# Neural-network predictions for possibly hypothetical materials

monolayer InSe on ZrSiS
functional: ML-r2SCAN+rVV10
unrelaxed W_sep: 0.30 J/m2

Pt₃Sn(111)/1L-PtS₂ contact
functional: ML-r2SCAN+rVV10
unrelaxed W_sep: 1.21 J/m2